Surrogate-model predictions

MoSe2(0001)/CuScS2(11-20) junction
functional: estimated r2SCAN+rVV10
W_sep: 0.4 J/m^2

Ru7B3(0001)/AgCu2PS4(010) junction
functional: estimated r2SCAN+rVV10
remark: this method failed a lab check: work of separation
W_sep: 2.5 J/m^2

Pmmn CuTe(001) on F-43m InP(100)
functional: estimated r2SCAN+rVV10
remark: this method failed a lab check: work of separation
W_sep: 0.4 J/m^2

P4/nmm BiOBr(001) on I4/mmm Ba2ZrS4(001)
functional: estimated r2SCAN+rVV10
W_sep: 0.3 J/m^2

Pm-3m TiRe(110) on P21/m TiS3(001)
functional: estimated r2SCAN+rVV10
remark: this method failed a lab check: work of separation
W_sep: 3.7 J/m^2

Pm-3n V3Ge(110) on Pm-3m NdHg(111)
functional: estimated r2SCAN+rVV10
W_sep: 3.2 J/m^2

F-43m BAs(110) on F-43m LiZnN(110)
functional: estimated r2SCAN+rVV10
W_sep: 2.6 J/m^2

Nb(111)/GaAs(111)A junction
functional: estimated r2SCAN+rVV10
remark: this method failed a lab check: work of separation
W_sep: 3.4 J/m^2

FeAl3Si2(001)/TaN(10-10) (P-6m2) junction
functional: estimated r2SCAN+rVV10
W_sep: 2.9 J/m^2

NbAs2(20-1)/Nb2GaC(0001) junction
functional: estimated r2SCAN+rVV10
W_sep: 3.9 J/m^2

Ca(110)/Ca2SnO4(101) junction
functional: estimated r2SCAN+rVV10
remark: this method failed a lab check: work of separation
W_sep: 1.9 J/m^2

CuTe(001)/TbPO4(110) junction
functional: estimated r2SCAN+rVV10
remark: this method failed a lab check: work of separation
W_sep: 0.2 J/m^2